Neural-network predictions for real and hypothetical materials

ML-r²SCAN+rVV10 with HSE06 band edges run on CaHBr(001) (P4/nmm)/CsS(101) (Immm) stack finished: valence band lineup (CaHBr measured from CsS) = -3.42 eV
ML-r²SCAN+rVV10 with HSE06 band edges run on La2O3(0001) (P-3m1)/LaYO3(001) (Pnma) stack finished: valence band lineup (La2O3 measured from LaYO3) = -0.15 eV